A fitted model's guesses for possibly hypothetical materials:

ML-DFT-r2SCAN run on TiAl3/ZnO(10-10) contact finished: interface energy = -1.94 J/m²
ML-r2SCAN+rVV10 run on melt-quenched amorphous La0.86Zr0.14O1.57 (remark: a learned potential made the glass) finished: formation energy = -3.68 eV/atom
ML-r2SCAN+rVV10 run on amorphous Sb78La19Y3 oxynitride with 34% N (remark: a learned potential made the glass) finished: density = 5.90 g/cm³
ML-r2SCAN, quasi-harmonic to first order run on GaHf3O4 in R-3m finished: mean linear thermal expansion at 300 K by r2SCAN = 7.8 10⁻⁶/K
ML-DD-RSH-CAM run on ordered Ga0.125Al0.875N in Cm, N vacancy (remark: further charges may be stable) finished: transition level above valence band (0/-1) = 5.21 eV
ML-r2SCAN+rVV10 run on C16H17N3O4 in R-3 finished: mean electron mass = 9.0 electron masses
ML-PBEsol+SOC run on Sc2HfN3 in P-3m1 finished: resistivity at 300 K = 11.1 μΩ cm
ML-DFT-r2SCAN run on SbTa/amorphous Al2O3 interface (remark: a learned potential made the glass; this method failed a lab check) finished: effective work function = 4.70 eV
ML-r2SCAN with HSE06 band edges run on MoN/H-terminated diamond(100) contact (remark: this method failed a lab check) finished: electron barrier = 4.83 eV
ML-r2SCAN with HSE06 band edges run on NbTa3Li4O12 in R3, Fe-on-Li substitution (remark: further charges may be stable) finished: transition level above valence band (+1/0) = 4.52 eV
ML-HSE06+SOC run on AlP/In0.0625Al0.75Ga0.1875As on AlP(110) (remark: this method failed a lab check) finished: electron barrier from the first layer into the second = 0.08 eV
ML-r2SCAN+rVV10 with HSE06 band edges run on 1L-MoSe2/Ta2Se interface (remark: this method failed a lab check) finished: electron barrier = 0.29 eV
ML-r2SCAN+rVV10 run on Sr3Sb2Te2S4 in R-3m finished: bulk modulus = 39.2 GPa
ML-DFT-r2SCAN run on Mg4SrO5 in R-3m finished: shear modulus = 93 GPa
ML-DFT-r2SCAN run on Th2CrMnS6 in P21/c finished: bulk modulus = 84 GPa
ML-DFT-r2SCAN run on CsClO3 in R3m finished: electronic permittivity by r2SCAN = 2.44
ML-DFT-r2SCAN run on Rh5Sr6(001) slab in Immm finished: surface energy = 0.54 J/m²
ML-r2SCAN+rVV10 run on melt-quenched amorphous Al0.58Sr0.42O1.29 (remark: a learned potential made the glass) finished: Young's modulus = 81 GPa
ML-DFT-HSE06 run on TaNiCaN3 in Cc finished: static permittivity = 13.1
ML-r2SCAN+rVV10 run on amorphous Hf72B28 oxide (remark: a learned potential made the glass) finished: formation energy = -3.43 eV/atom
ML-DFT-r2SCAN run on Ni3Yb2B6 in Pbam finished: shear modulus = 137 GPa
ML-r2SCAN+rVV10 with HSE06 band edges run on Ru(0001) on Ta3N5(011) (pseudobrookite structure) finished: electron barrier = 0.35 eV
ML-r2SCAN+rVV10 with HSE06 band edges run on NaLuS2(0001) [R-3m]/SiO2(01-11) [P3221] interface finished: valence offset (film less substrate) = 5.22 eV
ML-DFT-r2SCAN run on ScRbSnTe3 in Cmcm finished: bulk modulus = 23.5 GPa